Calculated results with some random noise added

Crystal & Symmetry & System & Theory & Remark & Result \\
\hline
3C-carborundum & - & (Va_{Si}–P_{Si}) defect complex & approximate HSE & P_Si–v_Si(+1) can rearrange into a lower defect; P_Si–v_Si can rearrange into a lower defect; v_Si(+1) can rearrange into a lower defect; v_Si can rearrange into a lower defect & association energy (Fermi energy at the valence band edge, energy cost of separating the pair) -0.19 eV \\
diamond-cubic elemental silicon & Fd-3m & migration of the carbon interstitial, net charge 0 & approximate r²SCAN & - & migration barrier for 3D percolation 0.47 eV \\
ferroelectric orthorhombic hafnium dioxide & - & (Va_{O}–N_{O}) defect complex & approximate HSE & a level of N_O–v_O may be missing & association energy ((N_{O}–Va_{O})^-3 formed from N_{O}^-1 + Va_{O}^-2, energy cost of separating the pair) 0.03 eV \\
wurtzite gallium(III) nitride & P6_3mc & (Si_{Ga}–Ca_{Ga}) defect complex & approximate HSE & - & association energy (Fermi energy at the valence band edge, energy cost of separating the pair) 0.78 eV \\
β-gallia & - & (Fe_{Ga}–Be_{Ga}) defect complex & approximate HSE & - & association energy ((Be_{Ga}–Fe_{Ga})^+1 formed from Be_{Ga}^0 + Fe_{Ga}^+1, energy cost of separating the pair) 0.36 eV \\